{"formula": "rhombohedral Ca6Mg2As2Te5", "sg": "R-3m, no. 166", "xc": "ML-r2SCAN+rVV10 shifted to the HSE06 gap", "refractive index at 589 nm (along c)": 2.8}
{"formula": "LiKTiF6", "sg": "P-31c", "xc": "ML-r2SCAN shifted to the HSE06 gap", "refractive index at 589 nm (along c)": 1.5}
{"formula": "orthorhombic C10F10AgClN4O4S", "sg": "P21212, no. 18", "xc": "ML-r2SCAN+rVV10 shifted to the HSE06 gap", "refractive index at 589 nm (along c)": 1.7}
{"formula": "trigonal radium gadolinium tungsten oxide (Ra3Gd2WO9)", "sg": "P-3m1, no. 164", "xc": "ML-r2SCAN shifted to the HSE06 gap", "refractive index at 589 nm (along c)": 2.1}